Estimates for ideal, clean interfaces

1. Fm-3m Pt(100) on Pm-3m FeNi3(100): surrogate r²SCAN+rVV10 work of separation 5.33 J m⁻²